These calculated values have been blurred a little, so none is exact.

In this work, the metastable (5+/6+) level's depth below the conduction band minimum for the point defect N_O in anatase TiO2 at the approximate HSE06 hybrid DFT level is about 2.56 eV.
For reference, the approximate HSE06 hybrid DFT metastable (2−/−) level's depth below the conduction band minimum for Y_Hf–La_Hf in monoclinic HfO2 is 4.5 eV.
Note that the approximate HSE06 hybrid DFT metastable (3+/4+) level's depth below the conduction band minimum for N_O–Al_La in A-La2O3 is 2.64 eV.
Based on approximate HSE06 hybrid DFT, the metastable (0/+) level's depth below the conduction band minimum for H_i–v_Zn in cubic ZnS (remark: the host may rearrange around v_Zn–H_i(+1)) is estimated at 3.00 eV.
The approximate HSE06 hybrid DFT metastable (+/2+) level's depth below the conduction band minimum for a vacancy of O next to interstitial H in theta-Al2O3 (C2/m) (remark: the atom fills the vacancy) is 6.09 eV.
For the point defect Ge_Zr in monoclinic ZrO2, the metastable (2−/−) level's depth below the conduction band minimum expected from approximate HSE06 hybrid DFT is about 1.63 eV.
The approximate HSE06 hybrid DFT data give the metastable (2−/−) level's depth below the conduction band minimum for Ga_Zr–Al_Zr in baddeleyite (ZrO2) as about 4.39 eV.
For La_Zr–Al_Hf in ordered Hf0.5Zr0.5O2 (Pc, #7, modeled as an ordered alloy) (remark: Al_Hf–La_Zr can rearrange into a lower defect), the metastable (2−/−) level's depth below the conduction band minimum at the approximate HSE06 hybrid DFT level of theory is 4.19 eV.
For the metastable (+/2+) level's depth below the conduction band minimum of Mg_Si–B_Si in α-quartz SiO2 (P3_221, #154) (remark: the host may rearrange around B_Si–Mg_Si(+2)), approximate HSE06 hybrid DFT yields 7.73 eV.
The entry for Y_Zr–Ta_Hf in ordered Hf0.5Zr0.5O2 (Pc, #7, modeled as an ordered alloy) records the approximate HSE06 hybrid DFT metastable (2−/−) level's depth below the conduction band minimum as about 0.62 eV.
For the metastable (3−/2−) level's depth below the conduction band minimum for Mg_B–B_N in h-BN (P6_3/mmc, #194) (remark: B_N–Mg_B(-3) has rearranged away from the named sites; B_N–Mg_B(-3) may not be converged), the approximate HSE06 hybrid DFT value is 1.17 eV.
Our approximate HSE06 hybrid DFT estimate of the metastable (2−/−) level's depth below the conduction band minimum for N_O–Ba_Hf in monoclinic HfO2 (P2_1/c, #14) is about 2.78 eV.
For the metastable (0/+) level's depth below the conduction band minimum of C on P's site next to Cd on In's site in zinc-blende InP (F-43m) (remark: C_P–Cd_In can rearrange into a lower defect), approximate HSE06 hybrid DFT yields 0.90 eV.
Next is v_In–Hf_In in InGaZnO4 (P2/m, #10, modeled as an ordered alloy) (remark: the host may rearrange around Hf_In–v_In(+1); Hf_In–v_In can rearrange into a lower defect), where approximate HSE06 hybrid DFT puts the metastable (0/+) level's depth below the conduction band minimum at 1.63 eV.
For Sn_In–C_O in bixbyite In2O3 (Ia-3, #206) (remark: C_O–Sn_In(+5) may not be converged), we find the approximate HSE06 hybrid DFT metastable (4+/5+) level's depth below the conduction band minimum to be 0.30 eV.
Method: approximate HSE06 hybrid DFT; property: metastable (3+/4+) level's depth below the conduction band minimum; structure: the point defect S_O in monoclinic HfO2; value: about 3.5 eV.
